According to ML-HSE06 + SOC, In0.25Ga0.75As0.5625P0.4375/Al0.4375In0.5625P (substrate: GaAs(001)) (remark: this method failed a lab check) has an electron barrier from the first layer into the second of 0.20 eV. According to ML-HSE06 + SOC, Ge0.25Si0.75/Sn0.0625Ge0.9375 (substrate: Ge(001)) (remark: this method failed a lab check) has an electron barrier from the first layer into the second of 0.54 eV. At the ML-HSE06 + SOC level, In0.4375Ga0.5625As0.3125Sb0.6875/MgS0.75Se0.125Te0.125 (substrate: GaAs(001)) (remark: this method failed a lab check) shows an electron barrier from the first layer into the second of 0.59 eV. According to ML-HSE06 + SOC, InAs/In0.8125Ga0.1875As0.25P0.75 on InAs(001) (remark: this method failed a lab check) has an electron barrier from the first layer into the second of 0.35 eV. According to ML-HSE06 + SOC, AlP0.0625As0.9375/GaAs (substrate: In0.0625Ga0.9375P(001)) (remark: this method failed a lab check) has an electron barrier from the first layer into the second of 0.40 eV. At the ML-HSE06 + SOC level, Ga0.75Al0.25N/Ga0.875In0.125N (substrate: InN(0001)) (remark: this method failed a lab check) shows an electron barrier from the first layer into the second of -0.37 eV. According to ML-HSE06 + SOC, In0.3125Ga0.6875Sb/InAs0.875Sb0.125 on AlSb(001) (remark: this method failed a lab check) has an electron barrier from the first layer into the second of -0.73 eV. At the ML-HSE06 + SOC level, Ge0.25Si0.75/Ge0.3125Si0.6875 (substrate: Si(001)) (remark: this method failed a lab check) shows an electron barrier from the first layer into the second of 0.02 eV. According to ML-HSE06 + SOC, Al0.0625Ga0.9375As0.5625Sb0.4375/Zn0.6875Cd0.3125S0.125Se0.625Te0.25 on GaAs(001) (remark: this method failed a lab check) has an electron barrier from the first layer into the second of -0.27 eV. At the ML-HSE06 + SOC level, In0.25Ga0.75As0.0625Sb0.9375/GaSb (substrate: GaAs(001)) (remark: this method failed a lab check) shows an electron barrier from the first layer into the second of 0.18 eV. According to ML-HSE06 + SOC, In0.0625Al0.5Ga0.4375N/ZnO (substrate: AlN(10−10)) (remark: this method failed a lab check) has an electron barrier from the first layer into the second of -0.75 eV. At the ML-HSE06 + SOC level, AlAs/GaAs0.875Sb0.125 on In0.05Ga0.95As(001) (remark: this method failed a lab check) shows an electron barrier from the first layer into the second of -0.15 eV. According to ML-HSE06 + SOC, In0.1875Ga0.8125Sb/Si0.78125Ge0.1875Sn0.03125 on In0.6875Ga0.3125As(001) (remark: this method failed a lab check) has an electron barrier from the first layer into the second of -0.74 eV. According to ML-HSE06 + SOC, AlSb0.9375As0.0625/Ga0.875In0.125As (substrate: InAs0.875P0.125(001)) (remark: this method failed a lab check) has an electron barrier from the first layer into the second of -1.16 eV. At the ML-HSE06 + SOC level, Cd0.4375Zn0.5625Se/In0.1875Al0.4375Ga0.375As0.8125P0.1875 (substrate: GaAs(001)) (remark: this method failed a lab check) shows an electron barrier from the first layer into the second of 0.64 eV. At the ML-HSE06 + SOC level, Ga0.3125In0.6875As/Al0.1875In0.8125As (substrate: Ge(110)) (remark: this method failed a lab check) shows an electron barrier from the first layer into the second of 0.11 eV.